Machine-learning estimates, not calculations

cuprite Cu2O, N at an O site paired with a vacancy on the Cu site by surrogate HSE06 => charge-neutral pair binding energy 1 eV
YOF (R-3m), Ru(i), q = +1, rhombohedral by ML-estimated HSE06 => migration energy 1.54 eV
ZB InP, Ta substituting for In and the C_P substitutional defect on neighbouring sites by surrogate HSE06 (remark: shallow levels aren't counted) => E(+1/0) − E_VBM 1.31 eV
monoclinic ZrO2 (P21/c), Ga_Zr-V_Zr complex by estimated HSE06 (remark: shallow levels aren't counted) => ε(+1/0) referenced to the valence band edge 0.7 eV
anatase (TiO2), Al on Ti's site next to Be on Ti's site by surrogate HSE06 => defect-pair binding energy for Al_Ti(-1) + Be_Ti(+1) → Al_Ti–Be_Ti(0) 0.75 eV
quartz-type GeO2, Li at a site normally held by Ge in the first coordination shell of one Hf atom in place of a host Ge atom by ML-estimated HSE06 (remark: shallow levels aren't counted) => location of ε(0/-1) above the valence band edge 1.83 eV
cubic Y2O3 (Ia-3), first-neighbour pair formed by C at a site normally held by O and Zr occupying one Y site by ML-estimated HSE06 => reaction energy gain for C_O(0) + Zr_Y(+1) → C_O–Zr_Y(+1) 0.69 eV
zinc-blende GaAs, Be_Ga substitution next to a H interstitial by ML-estimated HSE06 (remark: shallow levels aren't counted) => 0/-2 thermodynamic level (from VBM) 1.34 eV
CdTe, interstitially diffusing C [+4], zinc-blende by ML-r2SCAN => migration energy 1.19 eV
wurtzite ZnO (P63mc), single C atom replacing O directly beside the C-on-O substitution by surrogate HSE06 => binding energy (positive if they attract) (between neutral defects) 1.61 eV
Si-I, Mg_Si-S_Si pair by ML-predicted HSE06 => pair binding energy at total charge 0 2.73 eV
c-BN, La on B's site next to interstitial Cr by estimated HSE06 => binding energy of the +1 complex 0.76 eV
theta-Al2O3 (C2/m), complex of an interstitial Cr atom and Ta occupying one Al site at nearest-neighbour separation by ML-predicted HSE06 (remark: shallow levels aren't counted) => thermodynamic -1/-2 level above the valence band 6.39 eV
diamond, nearest-neighbour configuration of S on the C sublattice and Co at an interstitial site by ML-predicted HSE06 => pair binding energy (S_C(0) + Co_i(+1) → S_C–Co_i(+1)) 1.37 eV
wurtzite AlN, one Hf atom in place of a host Al atom with substitutional In on the Al site as its nearest neighbour by ML-predicted HSE06 (remark: shallow levels aren't counted) => transition level for +1/0 relative to the VBM 4.78 eV
HfZrO4 (Pc), Be_Hf-La_Zr pair, an ordered alloy by surrogate HSE06 => association energy for Be_Hf(+1) + La_Zr(-1) → Be_Hf–La_Zr(0) 1.63 eV
zinc-blende AlAs, interstitial H beside a Sb_Al substitution by ML-predicted HSE06 => pair binding energy for a Fermi level at mid-gap 1.31 eV
β-Ga2O3, Si_O-W_Ga pair by estimated HSE06 => defect-pair binding energy for Si_O(-1) + W_Ga(0) → Si_O–W_Ga(-1) 1.7 eV
In0.5Ga0.5As, with In and Ga in alternate (001) planes (the real alloy is mostly random), Li interstitial carrying total charge +1 by ML-predicted r2SCAN => energy barrier for diffusion (excluding formation) 0.49 eV
wurtzite BeO, nearest-neighbour pair of the Cu_i defect and C substituting for O by ML-HSE06 => pair binding energy (C_O(+2) + Cu_i(+2) → C_O–Cu_i(+4)) -1.24 eV
tetragonal SrTiO3, complex of Cu on the Sr site and an O vacancy by ML-HSE06 (remark: shallow levels aren't counted) => thermodynamic charge transition level (+2/+1) from the valence band 1.05 eV
2H-WSe2 (P63/mmc), nearest-neighbor pair of a vacant selenium site and a Sc_W substitution by estimated HSE06 => binding energy (positive if they attract) (Sc_W(+1) + v_Se(0) → Sc_W–v_Se(+1)) 1.22 eV
monoclinic HfO2 (P21/c), nearest-neighbour pair of an interstitial O atom and a single Ba atom replacing Hf by ML-HSE06 => binding energy (positive if they attract) (Ba_Hf(0) + O_i(+1) → Ba_Hf–O_i(+1)) 1.53 eV
2H-MoS2 (P63/mmc), Li_Mo-Nb_Mo complex by ML-predicted HSE06 (remark: shallow levels aren't counted) => transition level below conduction band (-1/-2) 0.77 eV